These notes report only estimates from a machine-learned model of what the named methods would give, not calculations or measurements. Some random noise has been added.

Question: For the interface between platinum (001) and iridium oxide (110) (rutile type) containing H at a coverage of 1 ML (remark: not checked against measurements), what is the interfacial work of separation (both surfaces relaxed, impurity retained by the one that binds it more strongly) in estimated r2SCAN meta-GGA? Answer: 0.50 J m⁻².
The estimated HSE06 hybrid DFT prediction for the binding energy (positive if they attract) (between neutral defects) of a Ti interstitial defect complexed with a Zr interstitial defect in rutile GeO2 (P42/mnm) is -0.5 eV.
Note on titanium monosilicide (001) (FeB type) covered first with a sheet density of 1.1e15 B atoms per cm² and then with gallium (010) (remark: this method has passed no lab check, and failed one on pairs that react): work of separation with estimated r2SCAN+rVV10 is about 2.1 J m⁻².
Applied to a film of silver (111) on tantalum nitride (10-11) (ε-TaN structure) with 6.0e14 H atoms per square centimetre at the interface (remark: this method has passed no lab check, and failed one on pairs that react), estimated r2SCAN+rVV10 gives the work of separation (relaxed, with the impurity staying on whichever surface gives the lower energy) as 1.21 J m⁻².
If estimated r2SCAN+rVV10 is used for niobium (110) deposited over Si at a coverage of 0.18 ML on titanium nitride (110) (rock salt type) (remark: this method has passed no lab check, and failed one on pairs that react), the resulting interfacial work of separation (both surfaces relaxed, impurity retained by the one that binds it more strongly) is 3.73 J m⁻².
For a system consisting of one Ti atom adsorbed on the sheet with P at a site normally held by Mo as its nearest neighbour in molybdenum ditelluride monolayer, the estimated HSE06 hybrid DFT pairing energy (isolated neutral defects minus neutral pair, positive if bound) is 3.2 eV.
In the estimated r2SCAN+rVV10 description of Al3Sc (111) on titanium disilicide (111) (C54 structure) with 6.7e14 atoms/cm² of O where the two meet (remark: this method has passed no lab check, and failed one on pairs that react), the relaxed adhesion energy (work per area to split the interface, minimized over which surface keeps the impurity) is 1.0 J m⁻².
Estimated r2SCAN+rVV10 puts the impurity-modified work of separation for the gold (001)/vanadium carbide (001) (rock salt type) stack with Mn impurities at 1.1e15 cm⁻² between the layers (remark: this method has passed no lab check, and failed one on pairs that react) at 3.7 J m⁻².
According to estimated r2SCAN meta-GGA, the relaxed work of separation (impurity left on the energetically preferred surface) for tin dioxide (110) (rutile type) coated with copper (001), with 7.0 S atoms per square nanometre at the boundary (remark: not checked against measurements) equals 0.2 J m⁻².
Estimated r2SCAN meta-GGA bulk-to-interface transfer energy (dopant energy at the best interface site minus that in the semiconductor) for substitutional Be at the interface of NbPt2 (relaxed from COD 1523673) on silicon (111) (remark: an idealized interface): -2.1 eV.
